Estimated by a model fitted to DFT

{"formula": "wurtzite BeO", "case": "substitutional C on the O site next to F at an interstitial site", "xc": "estimated HSE06", "binding energy associated with C_O(+2) + F_i(0) → C_O–F_i(+2) [eV]": 4.41}
{"formula": "tetragonal SrTiO3", "case": "nearest-neighbour configuration of Cu at an interstitial site and the Y-on-Sr substitution", "xc": "surrogate HSE06", "complex binding energy with E_F at the host's own trapped hole's level [eV]": -0.05}
{"formula": "HfSiO4", "sg": "I41/amd", "case": "La atom occupying a Hf site beside Ga in place of one Hf atom", "xc": "estimated HSE06", "binding energy (positive if they attract) (Ga_Hf(0) + La_Hf(-1) → Ga_Hf–La_Hf(-1)) [eV]": 0.46}
{"formula": "zinc-blende GaP", "sg": "F-43m", "case": "Br replacing a P atom next to C substituting for P", "xc": "ML-estimated HSE06", "binding energy associated with Br_P(0) + C_P(-1) → Br_P–C_P(-1) [eV]": 0.22}
{"formula": "α-Al2O3", "case": "Sn_Al substitution beside a Be_Al substitution", "xc": "surrogate HSE06", "binding energy associated with Be_Al(-1) + Sn_Al(-1) → Be_Al–Sn_Al(-2) [eV]": -0.11}
{"formula": "crystalline InGaZnO4, with Ga and Zn ordered in rows", "case": "Sr on Zn's site next to a vacancy of In", "xc": "ML-predicted HSE06", "remark": "shallow levels aren't counted", "E_C − ε(+1/0) [eV]": 2.13}
{"formula": "HfO2", "case": "B_Hf–V_Hf complex [-5], polar orthorhombic", "xc": "ML-predicted r2SCAN", "migration enthalpy [eV]": 2.35}
{"formula": "α-quartz SiO2", "case": "one Cu atom in place of a host Si atom paired with substitutional S on the O site at nearest-neighbour distance", "xc": "surrogate HSE06", "remark": "shallow levels aren't counted", "transition level above valence band (+3/+2) [eV]": 0.56}
{"formula": "HfZrO4", "sg": "Pc", "case": "single Al atom replacing Zr in the first coordination shell of Ti occupying one Zr site, an ordered alloy", "xc": "surrogate HSE06", "remark": "shallow levels aren't counted", "-2/-3 level, VBM-referenced [eV]": 5.25}
{"formula": "β-Ga2O3", "case": "nearest-neighbour configuration of As substituting for O and one Zn atom in place of a host Ga atom", "xc": "ML-predicted HSE06", "remark": "shallow levels aren't counted", "-1/-2 transition level relative to the CBM (downward) [eV]": 0.9}
{"formula": "α-CaF2", "case": "nearest-neighbour pair of one Hf atom in place of a host Ca atom and a single Co interstitial", "xc": "estimated HSE06", "energy lowering upon pairing, Hf_Ca(+1) + Co_i(0) → Hf_Ca–Co_i(+1) [eV]": 0.97}
{"formula": "Y2O3", "sg": "Ia-3", "case": "+6 state of interstitially diffusing Te, bixbyite", "xc": "ML-estimated r2SCAN", "migration barrier [eV]": 2.57}
{"formula": "rutile SnO2", "sg": "P42/mnm", "case": "Mo on Sn's site next to Se on O's site", "xc": "ML-estimated HSE06", "charge-neutral pair binding energy [eV]": 0.31}
{"formula": "ceria (CeO2)", "case": "complex formed by a substitutional silver impurity at the cerium site and vanadium in an interstitial position", "xc": "ML-HSE06 hybrid DFT", "E_bind (energy cost of separating the pair) for Ag_Ce′ + vanadium_i•••• ⇌ (Ag_Ce-vanadium_i)••• [eV]": 1.63}
{"formula": "wurtzite GaN", "case": "interstitial N beside an extra, interstitial Be atom", "xc": "ML-estimated HSE06", "remark": "shallow levels aren't counted", "ε(+2/+1) above the valence band maximum [eV]": 0.95}
{"formula": "4H-SiC", "case": "complex of an Al_C substitution and P at a Si site", "xc": "ML-predicted HSE06", "remark": "shallow levels aren't counted", "ε(+2/+1) above the valence band maximum [eV]": 0.29}
{"formula": "tungstenite (WS2)", "sg": "P63/mmc", "case": "substitutional La on the W site and an interstitial Ni atom on neighbouring sites", "xc": "ML-estimated HSE06", "remark": "shallow levels aren't counted", "position of the 0/-1 level above the VBM [eV]": 0.63}
{"formula": "cubic AlAs", "case": "complex of Li at a site normally held by Al and the Mg-on-Al substitution at nearest-neighbour separation", "xc": "ML-estimated HSE06", "binding energy (positive if they attract) (Li_Al(-1) + Mg_Al(-1) → Li_Al–Mg_Al(-2)) [eV]": -0.19}
{"formula": "h-BN", "sg": "P63/mmc", "case": "Mn_B-K_i pair", "xc": "ML-HSE06", "binding energy (positive if they attract) (Mn_B(0) + K_i(+1) → Mn_B–K_i(+1)) [eV]": 0.94}
{"formula": "SiGe, ordered as zinc blende (the real alloy is random)", "case": "interstitial Se atoms [-2]", "xc": "ML-predicted r2SCAN", "activation energy for migration [eV]": 1.33}
{"formula": "zinc-blende GaAs", "sg": "F-43m", "case": "Y_Ga-V_As pair", "xc": "ML-estimated HSE06", "binding energy (positive if they attract) (Y_Ga(0) + v_As(-1) → Y_Ga–v_As(-1)) [eV]": 0.85}
{"formula": "diamond (C)", "case": "nearest-neighbour configuration of Si at a site normally held by C and Pt on the C sublattice", "xc": "ML-estimated HSE06", "complex binding energy for total charge +1 [eV]": -0.12}
{"formula": "m-ZrO2", "case": "vacancy on the Zr sublattice adjacent to substitutional Be on the Zr site", "xc": "ML-predicted HSE06", "charge-conserving binding energy for Be_Zr(0) + v_Zr(0) → Be_Zr–v_Zr(0) [eV]": 1.47}
{"formula": "germanium", "case": "Co_i interstitial beside a C_Ge substitution", "xc": "ML-HSE06", "binding energy when E_F lies at the conduction band's bottom [eV]": -0.01}
{"formula": "rutile GeO2", "case": "Ga occupying one Ge site directly beside the Ca-on-Ge substitution", "xc": "ML-HSE06", "binding energy (positive if they attract) (Ca_Ge(-2) + Ga_Ge(-1) → Ca_Ge–Ga_Ge(-3)) [eV]": -0.85}
{"formula": "wurtzite AlN", "case": "Zr_Al substitution beside C at an Al site", "xc": "estimated HSE06", "neutral-state association energy [eV]": 2.31}
{"formula": "zinc-blende InP", "case": "He atom at an interstitial site carrying total charge 0", "xc": "ML-estimated r2SCAN", "energy barrier for diffusion (excluding formation) [eV]": 0.78}
{"formula": "β-Si3N4", "case": "C_N substitutional defect with Mg on the Si sublattice as its nearest neighbour", "xc": "ML-HSE06", "fixed-charge binding energy (q = +1) [eV]": 1.97}
{"formula": "CuAu-type InGaAs2", "case": "Ba on In's site next to Hf on In's site, an ordered alloy", "xc": "estimated HSE06", "binding energy of the neutral pair [eV]": 0.91}
{"formula": "wurtzite ZnO", "case": "Cl on O's site next to Sc on Zn's site", "xc": "surrogate HSE06", "binding energy with pair and constituents neutral [eV]": -0.75}
{"formula": "ZnTe", "case": "diffusing As interstitials carrying total charge +3, zinc-blende", "xc": "ML-estimated HSE06", "long-range migration barrier [eV]": 0.98}
{"formula": "La2O3", "sg": "P-3m1", "case": "Cd on the La site paired with a La vacancy [-3], hexagonal", "xc": "surrogate r2SCAN", "energy barrier for diffusion (excluding formation) [eV]": 1.64}